Machine-learning estimates, not calculations

Compound	Symmetry	System	Theory	Remark	Result
niobium	-	niobium-vacancy-assisted migration of niobium-site silver	estimated DFT-r2SCAN	-	migration barrier 1.06 eV
zinc-blende silicon carbide	-	Ge_{Si}-F_{i} associate	ML-DFT-HSE06	-	binding energy (positive if they attract) (Ge_Si(0) + F_i(-1) → Ge_Si–F_i(-1)) -0.02 eV
tetragonal tin monoxide	-	P_{Sn}-Mn_{i} associate	surrogate DFT-HSE06	-	binding energy (positive if they attract) (P_Sn(-1) + Mn_i(+2) → P_Sn–Mn_i(+1)) 1.62 eV
α-quartz silica	-	K_{Si}-Sc_{Si} associate	ML-DFT-HSE06	-	binding energy (positive if they attract) (K_Si(0) + Sc_Si(-1) → K_Si–Sc_Si(-1)) 1.47 eV
gallium phosphide	-	Mo_{Ga}-O_{P} associate	ML-estimated DFT-HSE06	shallow levels aren't counted	transition level above valence band (0/-1) 1.71 eV
zircon-type ZrSiO4	-	F_{O}-W_{Zr} associate	ML-predicted DFT-HSE06	shallow levels aren't counted	transition level above valence band (+1/0) 5.03 eV
fluorite calcium fluoride	-	complex of phosphorus on the fluorine site and a vanadium interstitial	ML-predicted DFT-HSE06	-	binding energy (positive if they attract) (between neutral defects) 5.24 eV
cubic diamond (carbon)	-	K_{i}-Li_{i} associate	ML-DFT-HSE06	shallow levels aren't counted	transition level above valence band (+1/0) 3.44 eV
polar orthorhombic hafnium oxide	Pca2_1	Ca_{Hf}-Ca_{Hf} associate	ML-predicted DFT-HSE06	shallow levels aren't counted	transition level above valence band (+1/0) 0.5 eV
2H-tungsten diselenide	-	Nb_{W}-O_{i} associate	estimated DFT-HSE06	shallow levels aren't counted	transition level above valence band (0/-1) 0.17 eV
cassiterite (tin dioxide)	-	Ag_{Sn}-Ga_{Sn} associate	ML-predicted DFT-HSE06	-	binding energy (positive if they attract) (Fermi level at mid-gap) 0.17 eV
rhombohedral lanthanum aluminate	R-3c	palladium diffusing interstitially, rhombohedral, q=+2	ML-predicted DFT-r2SCAN	-	migration barrier 2.41 eV